At the ML-hybrid DFT (HSE06) level, K on Nb's site in KInNb2B4O12 (Pc) (remark: further charges may be stable) shows a (0/1−) thermodynamic transition level above the valence band edge of 1.01 eV. According to ML-r2SCAN+rVV10, amorphous In–As–Te–S (17 at.% In, 21 at.% As, 34 at.% Te and 28 at.% S) (remark: a learned potential made the glass) has a mass density of 4.91 g/cm³. According to ML-r2SCAN with HSE06's shift, amorphous Sb–Se–S (27 at.% Sb, 42 at.% Se and 31 at.% S) (remark: a learned potential made the glass; this method failed a lab check) has an estimated Tauc gap energy E_T of 1.38 eV. According to ML-DFT (r2SCAN), La3Pd2PtIn3 (P-62m, no. 189) has a B_0 of 85 GPa. According to ML-DFT (r2SCAN), Zr5BN4 (C2/m) has a shear modulus μ of 152 GPa. According to ML-r2SCAN+rVV10, Pnma NaMgF3(010) on R-3m CuRhO2(01-12) (remark: this method failed a lab check) has a work of separation of 1.16 J/m^2. At the ML-hybrid DFT (HSE06) level, InBr3 (C2/m) shows an estimated E_gap of 3.73 eV. At the ML-r2SCAN+rVV10 with HSE06 band edges level, Ti3O(10-10) on top of RbCaF3(100) (remark: this method failed a lab check) shows an n-type barrier height of 1.14 eV. According to ML-DFT (r2SCAN), Ca4Pd2Pt (R-3m, no. 166) has a B_0 of 48.8 GPa. At the ML model of a dielectric-dependent hybrid + spin-orbit coupling level, the KTa0.5Sb0.5O3–KNb0.75Sb0.25O3 heterointerface, pseudomorphic on KSbO3(001) (remark: this method failed a lab check) shows a conduction band offset E_c(KNb0.75Sb0.25O3) − E_c(KTa0.5Sb0.5O3) of -1.59 eV. At the ML-r2SCAN+rVV10 with HSE06 band edges level, Pbcn BiVO4(010) on P63/mmc MoSe2(0001) shows a valence band offset E_v(BiVO4) − E_v(MoSe2) of -2.58 eV. According to ML-r2SCAN+U, Ce8Gd2O19 (C2/c, no. 15) has a ΔE_f of -3.73 eV/atom.